Estimated by a model fitted to DFT

ML-predicted r2SCAN+rVV10 predicts that the Ca(111)–LiTaO3(10−10) interface (remark: this method failed a lab check: a work of adhesion's change between two substrates) has a reversible work per unit area to separate the interface into two free surfaces of 1.53 J/m^2.
ML-predicted r2SCAN+rVV10 gives SrCO3(001) covered by CoSi(111) (remark: this method failed a lab check: work of separation) a work per unit area to separate the interface into two free surfaces of 0.66 J/m^2.
ML-predicted r2SCAN+rVV10 gives P63/mmc PtSn(10-10) on P63/mmc PdTe(10-10) a work per unit area to separate the interface into two free surfaces of 1.85 J/m^2.
ML-predicted r2SCAN+rVV10 predicts that P42/mnm GeO2(100) on Fdd2 PtF4(010) has a work per unit area to separate the interface into two free surfaces of 0.54 J/m^2.
ML-predicted r2SCAN+rVV10 predicts that AlF3(11-20) covered by cubic GeTe(100) has a work per unit area to separate the interface into two free surfaces of 0.25 J/m^2.
ML-predicted r2SCAN+rVV10 predicts that Ti6Ge5(010) covered by Ir(100) has a work per unit area to separate the interface into two free surfaces of 5.17 J/m^2.
ML-predicted r2SCAN+rVV10 predicts that CaCd2As2(10-11) covered by Tc(10-10) (remark: this method failed a lab check: work of separation) has a work per unit area to separate the interface into two free surfaces of 1.93 J/m^2.
ML-predicted r2SCAN+rVV10 predicts that ZnAl2O4(111) covered by NaBiO3(0001) has a work per unit area to separate the interface into two free surfaces of 2.11 J/m^2.
ML-predicted r2SCAN+rVV10 gives Pd4S(110) covered by Hf3Si2(100) a work per unit area to separate the interface into two free surfaces of 5.28 J/m^2.
ML-predicted r2SCAN+rVV10 predicts that Fm-3m VN(100) on R-3m AgScO2(01-12) (remark: this method failed a lab check: work of separation) has a work per unit area to separate the interface into two free surfaces of 1.23 J/m^2.
ML-predicted r2SCAN+rVV10 gives I4/mcm TiSb2(101) on Fddd BaAu2P4(001) (remark: this method failed a lab check: work of separation) a work per unit area to separate the interface into two free surfaces of 1.69 J/m^2.
ML-predicted r2SCAN+rVV10 predicts that Cs2P3(100) covered by Ca2Si(001) has a work per unit area to separate the interface into two free surfaces of 0.57 J/m^2.